Estimates for ideal, clean interfaces

Q: What does ML-r2SCAN+rVV10 give for hexagonal Hf₅Si₃(0001) with a bcc W(110) overlayer?
A: The W_sep is 4.66 J/m2.

Q: What does ML-r2SCAN+rVV10 give for CsCl-type HoHg(110) with a L12 VIr₃(111) overlayer?
A: The W_sep is 3.42 J/m2.

Task: estimate the ML-r2SCAN+rVV10 result for cubic NbC(100) with a cubic VN(100) overlayer.
Answer: W_sep 1.52 J/m2

Task: estimate the ML-r2SCAN+rVV10 result for bcc Li(110) with a D0a TaNi₃(001) overlayer.
Answer: W_sep 2.38 J/m2

Q: What does ML-r2SCAN+rVV10 give for orthorhombic K₂PtS₂(011) with an anti-ThCr2Si2-type Gd₂BiO₂(103) overlayer (remark: this method failed a lab check: work of separation)?
A: The W_sep is 0.66 J/m2.

Task: estimate the ML-r2SCAN+rVV10 result for monoclinic V₂O₅(001) with a tetragonal MnPd(110) overlayer (remark: this method failed a lab check: work of separation).
Answer: W_sep 1.89 J/m2

Task: estimate the ML-r2SCAN+rVV10 result for the Au(001)/tetragonal zirconia-type ZrO₂(101) interface (remark: this method failed a lab check: a work of adhesion's change between two substrates).
Answer: W_sep 0.73 J/m2

Task: estimate the ML-r2SCAN+rVV10 result for orthorhombic Bi₂GeO₅(110) with an oP₁₀-CrB₄(100) overlayer (remark: this method failed a lab check: work of separation).
Answer: W_sep 3.2 J/m2